Machine-learning estimates, not calculations

estimated HSE06 gives In on Be's site next to interstitial Li in wurtzite BeO [P63mc] (remark: shallow levels aren't counted) a -1/-2 level relative to the VBM of 8.57 eV.

ML-estimated HSE06 gives a Ge_Si substitution next to Re at a Hf site in zircon-type HfSiO4 (remark: shallow levels aren't counted) a thermodynamic charge transition level (+2/+1) from the valence band of 2.49 eV.

ML-estimated HSE06 gives the Y-on-Si substitution paired with Al substituting for Si at nearest-neighbour distance in β-Si3N4 [P63/m] (remark: shallow levels aren't counted) a transition level for -1/-2 relative to the VBM of 1.78 eV.

ML-HSE06 predicts that the 1NN complex of the Cr_i defect with one Ni atom in an interstitial position in diamond cubic Si (remark: shallow levels aren't counted) has a +1/0 thermodynamic level (from VBM) of 1.06 eV.

ML-estimated HSE06 predicts that As occupying one Si site in the first coordination shell of Re substituting for Ge in zinc-blende SiGe (an ordered alloy) (remark: shallow levels aren't counted) has a ε(+2/+1) − E_V of 0.53 eV.

ML-estimated HSE06 predicts that the B_Zn-Be_Zn complex in zinc-blende ZnSe has a neutral complex dissociation energy of 0.07 eV.

surrogate HSE06 gives a missing oxygen atom paired with an extra, interstitial beryllium atom in cubic Sc2O3 [Ia-3] a fixed-charge binding energy for v_O(0) + Be_i(+1) → v_O–Be_i(+1) of 1.6 eV.

surrogate HSE06 gives one N atom in an interstitial position and Lu on the Al sublattice on neighbouring sites in α-Al2O3 an energy gain upon Lu_Al(0) + N_i(0) → Lu_Al–N_i(0) of 0.35 eV.

surrogate HSE06 predicts that Te at a site normally held by O paired with B on the Si sublattice at nearest-neighbour distance in zircon, ZrSiO4 has a binding energy for B_Si(-1) + Te_O(0) → B_Si–Te_O(-1) of 1.04 eV.

ML-predicted HSE06 gives a complex of C in place of one Ti atom and a Fe_Sr substitution in tetragonal SrTiO3 (remark: shallow levels aren't counted) a ε(+2/+1) − E_V of 0.55 eV.

ML-predicted HSE06 predicts that Hf replacing a Mo atom paired with a Re_Mo substitution in bulk 2H-MoS2 has a fixed-charge binding energy (q = -1) of 0.9 eV.

ML-estimated r2SCAN gives interstitial N carrying total charge -1 in HfZrO4 [Pc] (ordered ferroelectric) a migration barrier of 1.07 eV.

estimated HSE06 gives a complex of a Si atom occupying a Ga site and an extra, interstitial Cu atom in β-Ga2O3 [C2/m] a binding energy (positive if they attract) (Si_Ga(+1) + Cu_i(+1) → Si_Ga–Cu_i(+2)) of -0.27 eV.

surrogate HSE06 predicts that the Y_Ga-Zn_Ga pair in InGaZnO4 [P2/m] (an ordered alloy) has a binding energy for all-neutral constituents of 0.15 eV.

ML-HSE06 gives Mo at a site normally held by In with one Ti atom in place of a host In atom as its nearest neighbour in zinc-blende InP (remark: shallow levels aren't counted) a transition level for +3/+2 relative to the VBM of 0.18 eV.

ML-predicted HSE06 predicts that the 1NN complex of a vacancy left by a missing Hf atom with a single Cr interstitial in m-HfO2 has an energy released by the reaction v_Hf(-4) + Cr_i(+3) → v_Hf–Cr_i(-1) of 5.46 eV.

ML-estimated r2SCAN predicts that migration of interstitial Re in AlAs [F-43m] (zinc-blende, charge 0) has a migration barrier of 1.25 eV.

estimated r2SCAN predicts that the +2 state of Fe_i in C [Fd-3m] (diamond-cubic) has a migration barrier of 1.86 eV.

ML-predicted HSE06 predicts that a complex of Ga at an O site and Ge in place of one In atom in bixbyite In2O3 has a complex binding energy for total charge +2 of 0.83 eV.

estimated HSE06 gives magnesium substituting for silicon paired with substitutional nitrogen on the silicon sublattice in 4H-SiC [P63mc] (remark: shallow levels aren't counted) a transition level above valence band (+1/0) of 0.37 eV.

estimated HSE06 gives an interstitial O atom next to In at a site normally held by Ga in wurtzite GaN [P63mc] (remark: shallow levels aren't counted) a transition level below conduction band (+1/0) of 2.82 eV.

surrogate r2SCAN gives Sb on the Zr site paired with a Zr vacancy in rock-salt ZrN a long-range migration barrier of 3.72 eV.

ML-estimated HSE06 predicts that the Be_Al substitutional defect adjacent to the Lu_Al substitutional defect in wurtzite AlN has an energy released by the reaction Be_Al(-1) + Lu_Al(0) → Be_Al–Lu_Al(-1) of 0.17 eV.

ML-estimated HSE06 predicts that substitutional Na on the Ga site and a single Fe atom replacing In side by side in CuAu-type InGaAs2 (an ordered alloy) (remark: shallow levels aren't counted) has a ε(0/-1) − E_V of 0.15 eV.

ML-predicted HSE06 gives a nearest-neighbor pair of a vacant zirconium site and a Mg_Zr substitution in monoclinic ZrO2 an association energy for Mg_Zr(-2) + v_Zr(-4) → Mg_Zr–v_Zr(-6) of -1.08 eV.

ML-r2SCAN predicts that H atom at an interstitial site in the +1 charge state in zinc-blende ZnTe has a migration energy of 0.53 eV.

surrogate HSE06 gives Co migration by the vacancy mechanism in Ge [Fd-3m] (diamond-cubic, on Ge's site, paired with a vacancy of Ge, charge +2) a migration energy of 1.01 eV.

surrogate r2SCAN gives mobile interstitial B, q = -1 in CdTe (zinc-blende) a migration barrier of 0.77 eV.

surrogate HSE06 gives Ga on Zn's site next to Sc on Zn's site in wurtzite ZnO a binding energy (positive if they attract) (between neutral defects) of -0.46 eV.

estimated r2SCAN gives C hopping via vacancies in Si2N2O [Cmc21] (orthorhombic, on N's site, paired with a vacancy of N, charge 0) a migration enthalpy of 4.58 eV.

estimated r2SCAN gives interstitially diffusing B, q = -1 in Cu2O [Pn-3m] (cuprite) an energy barrier for diffusion (excluding formation) of 1.15 eV.

surrogate HSE06 gives a complex of Ta replacing a Ge atom and a vacant Ge site in quartz-type GeO2 (remark: shallow levels aren't counted) a transition level above valence band (+2/+1) of 0.59 eV.